Estimated by a model fitted to DFT

formula	space group	case	theory	remark	result
monoclinic HfO2	P21/c	empty Hf lattice site with N on the O sublattice as its nearest neighbour	ML-predicted HSE06	-	binding energy (positive if they attract) (N_O(-1) + v_Hf(-4) → N_O–v_Hf(-5)) -1.02 eV
4H-SiC	-	C monovacancy as a nearest neighbour of Cd occupying one C site	surrogate HSE06	shallow levels aren't counted	transition level below conduction band (0/-1) 0.83 eV